ML-r2SCAN with HSE06 band edges predicts that the interface between Nb3In and O-terminated diamond(001) (remark: this method failed a lab check) has an n-type Schottky barrier height of 3.42 eV.
ML-r²SCAN predicts that MoVTi7S14 [P-1] has a predicted bandgap of 0.00 eV.